Crystal, Symmetry, System, Functional, Remark, Result
amorphous Cu8Ge33Si7Te52, -, -, ML-r2SCAN+D3, a learned potential made the glass, formation energy E_f 0.01 eV per atom
lutetium contact on beryllium telluride (110), -, -, ML-r2SCAN, -, γ_int -1.44 J/m2
HgGa4Sb4Te, R3m, Si on Sb's site, ML-DD-RSH-CAM, further charges may be stable, charge-state transition level (0/-) referenced to the VBM 0.00 eV
(0 0 1)-oriented CuBe2GaS4 surface, No. 121, from the bulk band edges, ML-r2SCAN, -, IP 5.13 eV
Li8Rh, I-4, -, ML-r2SCAN, -, compression modulus 20.1 GPa
Nb, Im-3m, dilute Bi solute, ML-r2SCAN, -, dissolution energy from the elemental solute -0.11 eV
(10-10)-oriented Mn5Co6Ru surface, No. 150, -, ML-r2SCAN, -, surface energy σ 2.27 J/m2
amorphous Ge27S42Sb31, -, -, ML-r2SCAN, a learned potential made the glass, ε(0) 21.1